TbB12H12 (No. 159)
functional: ML-r²SCAN
density-of-states mass md* for holes: 9.8 m_e

Ag5VO4F2 (No. 38)
functional: ML-r2SCAN with spin–orbit coupling
bandgap (r2SCAN, SOC included): 0.95 eV

PbNiSi2O6 (No. 15)
functional: ML-r2SCAN shifted to the HSE06 gap
refractive index at 589 nm: 1.90

GaSiS3 (No. 162), 300 K
functional: ML-r2SCAN+rVV10
phonon frequency at which cumulative κ_lat reaches 50% of the total: 44.8 cm-1